Estimates, from a fitted model

Columns: ML-estimated highest zone-center phonon frequency [THz]; ML-estimated formation enthalpy [eV/at.]; ML-estimated thermal conductivity [W/(cm K)]; ML-estimated elastic modulus [GPa]
Rb2TeC2 45.4 -0.28 0.0175 25
Ta2TeO6 26.3 -2.5 0.0263 160
Nb2Al4Na3O8Cl9 26.8 -2.5 0.0134 46
Ti0.56Zn0.44N 22.7 -1.1 0.084 210
SnAlPr 8.90 -0.69 0.0298 110
Cd8Ge2IrO14 21.7 -1.4 0.0302 110
CoBr3 8.26 -0.59 0.0128 23
Ba0.2Sr1.8S3 12.1 -1.9 0.0116 57
Rb2Y0.04Pt0.96Br6 7.21 -1.2 0.0060 17
AgRb2Br3 3.92 -1.5 0.0053 19
CaCu0.96Mg0.04F4 15.9 -3.1 0.0290 100
Cu4CN4 (Pnma) 51.6 0.38 0.0325 57
ReNa2F6 19.2 -2.7 0.0164 44
Gd2SO4 (I4/mmm) 25.3 -3.1 0.0225 120
Al0.94In0.06Te 11.8 -0.50 0.0292 39
Bi3NbO7 25.2 -1.8 0.0088 110